Estimated by a model fitted to DFT

At the surrogate hybrid DFT (HSE06) level, a defect pair of a Li interstitial defect and a Zr substitutional on Ga in GaAs shows a binding energy (positive if they attract) (Zr_Ga(+1) + Li_i(+1) → Zr_Ga–Li_i(+2)) of -0.26 eV. According to ML-predicted hybrid DFT (HSE06), a defect pair of a Zr monovacancy and a Se substitutional on O in m-ZrO2 (remark: shallow levels aren't counted) has a transition level above valence band (+2/0) of 1.95 eV. At the estimated hybrid DFT (HSE06) level, a defect pair of a Fe interstitial defect and a Sn substitutional on Si in 4H-SiC [P63mc] shows a binding energy (positive if they attract) (between neutral defects) of 0.07 eV. At the ML-estimated hybrid DFT (HSE06) level, a defect pair of a N monovacancy and a La substitutional on Al in AlN shows a binding energy (positive if they attract) (La_Al(0) + v_N(+3) → La_Al–v_N(+3)) of 2.28 eV. According to ML-estimated hybrid DFT (HSE06), a defect pair of a F interstitial defect and a Mn substitutional on In in cubic In2O3 (remark: shallow levels aren't counted) has a transition level above valence band (+1/0) of 0.94 eV. According to ML-estimated hybrid DFT (HSE06), a defect pair of an In substitutional on Zn and a C substitutional on Zn in zinc-blende ZnS (remark: shallow levels aren't counted) has a transition level above valence band (+1/-1) of 2.44 eV. According to estimated hybrid DFT (HSE06), Cu_i diffusion in zircon-type HfSiO4 [I41/amd] (neutral) has a migration barrier of 0.19 eV. According to ML-hybrid DFT (HSE06), a defect pair of a Mn interstitial defect and a Cl substitutional on As in c-BAs (remark: shallow levels aren't counted) has a transition level above valence band (+1/0) of 1.25 eV. According to ML-estimated hybrid DFT (HSE06), a defect pair of a P substitutional on O and a Be substitutional on Sr in tetragonal SrTiO3 [I4/mcm] has a binding energy (positive if they attract) (Fermi level at the conduction band's bottom) of 1.06 eV. At the surrogate DFT (r2SCAN) level, Sc_i diffusion in InP (+3 charge state) shows a migration barrier of 1.65 eV. At the ML-hybrid DFT (HSE06) level, a defect pair of an O interstitial defect and a Zn substitutional on Ga in GaN shows a binding energy (positive if they attract) (Zn_Ga(-1) + O_i(0) → Zn_Ga–O_i(-1)) of 0.16 eV. At the ML-predicted hybrid DFT (HSE06) level, a defect pair of a Mg substitutional on Hf and an Ag substitutional on Hf in ferroelectric orthorhombic HfO2 (remark: shallow levels aren't counted) shows a transition level above valence band (-1/-2) of 1.54 eV. According to estimated DFT (r2SCAN), Co_i diffusion in ZnTe (-1 charge state) has a migration barrier of 0.55 eV. At the surrogate DFT (r2SCAN) level, V_O-mediated As_O diffusion in rutile TiO2 [P42/mnm] (+1 charge state) shows a migration barrier of 1.83 eV. According to ML-estimated hybrid DFT (HSE06), a defect pair of a C interstitial defect and a Sn substitutional on Si in beta-Si3N4 (remark: shallow levels aren't counted) has a transition level above valence band (-1/-2) of 3.78 eV. According to ML-estimated DFT (r2SCAN), Mg migration by the vacancy mechanism in Ge [Fd-3m] (diamond-cubic, on Ge's site, paired with a vacancy of Ge, charge -4) has a migration barrier of 1.42 eV. At the ML-hybrid DFT (HSE06) level, a defect pair of an O interstitial and a Te substitutional on O in α-quartz SiO2 (remark: shallow levels aren't counted) shows a transition level above valence band (+1/0) of 2.45 eV. At the estimated hybrid DFT (HSE06) level, a defect pair of a Fe interstitial defect and substitutional F in Si shows a binding energy (positive if they attract) (between neutral defects) of 1.62 eV. At the ML-hybrid DFT (HSE06) level, a defect pair of a Na substitutional on Zn and a Be substitutional on Zn in ZnO (remark: shallow levels aren't counted) shows a transition level above valence band (0/-1) of 0.81 eV. At the estimated hybrid DFT (HSE06) level, Ag on W's site next to Si on W's site in 2H-WS2 [P63/mmc] shows a binding energy (positive if they attract) (Ag_W(0) + Si_W(-1) → Ag_W–Si_W(-1)) of 0.85 eV. According to surrogate hybrid DFT (HSE06), a defect pair of a Li interstitial defect and a Nb substitutional on Mo in 2H-MoS2 has a binding energy (positive if they attract) (Fermi level at the conduction band's bottom) of 0.37 eV. According to estimated hybrid DFT (HSE06), Sc on Al's site next to Sn on Al's site in α-Al2O3 [R-3c] has a binding energy (positive if they attract) (Fermi level at the conduction band's bottom) of 0.64 eV. At the surrogate hybrid DFT (HSE06) level, a defect pair of a Co interstitial defect and a Mo substitutional on W in 2H-WSe2 (remark: shallow levels aren't counted) shows a transition level above valence band (+1/0) of 1.34 eV. At the ML-predicted hybrid DFT (HSE06) level, a defect pair of a Cl substitutional on As and a Ba substitutional on In in CuAu-type In0.5Ga0.5As (atomically ordered alloy) shows a binding energy (positive if they attract) (between neutral defects) of 1.72 eV. At the estimated hybrid DFT (HSE06) level, a defect pair of a Se substitutional on O and a Be substitutional on Zr in zircon-type ZrSiO4 (remark: shallow levels aren't counted) shows a transition level above valence band (+2/+1) of 1.33 eV. According to ML-hybrid DFT (HSE06), He migration by the interstitial mechanism in CdTe [F-43m] (zinc-blende, charge 0) has a migration barrier of 0.56 eV. At the surrogate hybrid DFT (HSE06) level, a defect pair of a Si substitutional on Hf and a Na substitutional on Hf in ordered Hf0.5Zr0.5O2 [Pc] (atomically ordered alloy) shows a binding energy (positive if they attract) (Na_Hf(-3) + Si_Hf(-2) → Na_Hf–Si_Hf(-5)) of -0.42 eV. At the surrogate hybrid DFT (HSE06) level, a defect pair of a Li interstitial defect and a Si monovacancy in zinc-blende Si0.5Ge0.5 [F-43m] (atomically ordered alloy) (remark: shallow levels aren't counted) shows a transition level above valence band (0/-1) of 0.38 eV. According to surrogate hybrid DFT (HSE06), a defect pair of a K interstitial defect and substitutional Se in C [Fd-3m] has a binding energy (positive if they attract) (between neutral defects) of 1.05 eV. According to ML-predicted hybrid DFT (HSE06), Cd on Ga's site next to Sr on Ga's site in zinc-blende GaP [F-43m] has a binding energy (positive if they attract) (Cd_Ga(-1) + Sr_Ga(-1) → Cd_Ga–Sr_Ga(-2)) of -0.33 eV. According to surrogate hybrid DFT (HSE06), a defect pair of a Cl interstitial defect and a F substitutional on O in Cu2O [Pn-3m] has a binding energy (positive if they attract) (F_O(0) + Cl_i(-1) → F_O–Cl_i(-1)) of 0.85 eV. According to ML-predicted hybrid DFT (HSE06), a defect pair of a H interstitial defect and a Ca substitutional on B in BN [F-43m] (remark: shallow levels aren't counted) has a transition level above valence band (0/-2) of 5.29 eV.